# Surrogate-model predictions for known or invented materials (not calculations)

compound & space group & method & result \\
\hline
hexagonal Ti$_2$FeC & P6$_3$/mmc & ML-r²SCAN & reflectance (633 nm) 51.0 % \\
orthorhombic KHfMnO$_4$ & Imma & ML-r2SCAN+U shifted to the HSE06 gap & refractive index at 589 nm (along c) 1.91 \\